Neural-network predictions for possibly hypothetical materials

formula & symmetry & case & method & remark & result \\
\hline
LaAg16Y8Al7Te32 & P-4 & - & ML-HSEsol & - & estimated band-gap energy 1.73 eV \\
Mg2NbN3 & Ccc2 & neutral nitrogen vacancy, N-rich growth conditions & ML-PBEsol & - & E_f 3.78 eV \\
Pd2Ni9Sb & P4/mmm & - & ML-r²SCAN & - & estimated band-gap energy 0.00 eV \\
a-HfO2 covered by Ru3W, interfacial oxygen 2 nm⁻² & - & - & ML-r²SCAN & a learned potential made the glass; this method failed a lab check & WF_eff 4.44 eV \\
Bi2O3 & P-3m1 & interstitial O & ML-DD-RSH-CAM & further charges may be stable & transition level ε(+1/0) measured from the VBM 0.67 eV \\
CdMgTe2 & R3m & Mg migration by the interstitial mechanism, charge: 2, path: the easiest & ML-HSE06 on a learned potential's paths & - & activation energy for migration 0.70 eV \\
interface of InGaAs (68.75% In) with In0.4375Ga0.5625As0.3125Sb0.6875, strained to Al0.8125Ga0.1875Sb (001) & - & - & ML-HSE06 + spin-orbit coupling & this method failed a lab check & valence band step from In0.4375Ga0.5625As0.3125Sb0.6875 to In0.6875Ga0.3125As -0.30 eV \\
Tl2CoPb3W2O13 & C2/c & - & ML-r²SCAN & - & compression modulus 82 GPa \\
trigonal Sb2Te(0001) on top of cubic NbO(100) & - & - & ML-r²SCAN+rVV10 & this method failed a lab check & work of separation per unit area 2.09 J/m^2 \\
Ba2Mg5Ag5 & Pmmm & - & ML-r²SCAN & - & Drude plasma frequency 4.52 eV \\
GaSb(10-10) & P6_3mc & - & an ML model of the study of adsorption in HSE06+D4 (starting from r²SCAN's structures) & - & HSE06+D4 adsorption energy of oxygen 0.86 eV \\
ReMnCo2(110) & Ama2 & - & ML-r²SCAN & - & E_surf 2.69 J/m^2 \\